Surrogate-model predictions (not calculations)

| compound | symmetry | method | states at the Fermi level [per eV per atom] |
|---|---|---|---|
| lanthanum barium copper arsenide (LaBaCu2As4) | P4mm, No. 99 | ML-DFT (r2SCAN) | 0.27 |
| PtPd4Au | R-3m | ML-DFT (r2SCAN) | 1.3 |
| Ni2SbSe3 | R-3m, No. 166 | ML-r²SCAN+rVV10 | 0.47 |
| Y3Ge4 | Cmcm | ML-r²SCAN+rVV10 | 0.30 |
| Sc4Nb4ZnAuC6 | P-3m1 | ML-DFT (r2SCAN) | 0.39 |
| intermetallic LuMnAl3 | Cmmm, No. 65 | ML-DFT (r2SCAN) | 0.39 |
| MoGeMg4 | C2/m | ML-DFT (r2SCAN) | 0.32 |
| intermetallic ZnPtBi2 | Pm, No. 6 | ML-DFT (r2SCAN) | 0.37 |